Rough figures, taken from calculations and perturbed at random

{"compound": "baddeleyite (ZrO2)", "system": "F_O-Ga_Zr complex", "method": "approximate HSE06", "(+1/0) level measured from the valence band maximum [eV]": 0.44}
{"compound": "polar orthorhombic HfO2", "system": "F on the O site next to Sc replacing a Hf atom", "method": "approximate HSE06", "Fermi-level-dependent binding energy at the conduction band's bottom [eV]": 0.2}
{"compound": "Si-I", "system": "B on Si's site next to interstitial Mn", "method": "approximate HSE06", "binding energy with pair and constituents neutral [eV]": 1.83}
{"compound": "wurtzite GaN", "system": "As_N-Ca_Ga complex", "method": "approximate HSE06", "remark": "As_N–Ca_Ga can rearrange into a lower defect", "reaction energy gain for As_N(+1) + Ca_Ga(+1) + h⁺ → As_N–Ca_Ga(+3) [eV]": 1.68}
{"compound": "α-Al2O3", "system": "substitutional Zn on the Al site adjacent to Hf on the Al sublattice", "method": "approximate HSE06", "charge-conserving binding energy for Hf_Al(0) + Zn_Al(-1) → Hf_Al–Zn_Al(-1) [eV]": 0.31}
{"compound": "Ga2O3", "space_group": "C2/m", "system": "platinum migration by the interstitial mechanism, β-phase, charge 0", "method": "approximate HSE06", "hopping barrier for long-range diffusion (along [0 1 0]) [eV]": 0.82}
{"compound": "4H-SiC", "space_group": "P63mc", "system": "vacancy left by a missing Si atom and the C monovacancy side by side", "method": "approximate HSE06", "thermodynamic charge transition level (-2/-3) from the valence band [eV]": 3.06}
{"compound": "wurtzite AlN", "space_group": "P63mc", "system": "N_i defect directly beside Si on the Al sublattice", "method": "approximate HSE06", "remark": "the host may rearrange around Si_Al–N_i(-2)", "binding energy at E_F = the conduction band's bottom [eV]": 1.95}
{"compound": "β-Si3N4", "system": "interstitially diffusing Mg with charge +2", "method": "approximate r2SCAN", "kinetic barrier to long-range diffusion (along [0 0 1]) [eV]": 0.42}
{"compound": "alpha-Ge", "system": "Ga_Ge substitution next to a F_i interstitial", "method": "approximate HSE06", "pair binding energy for a Fermi level at mid-gap [eV]": 0.15}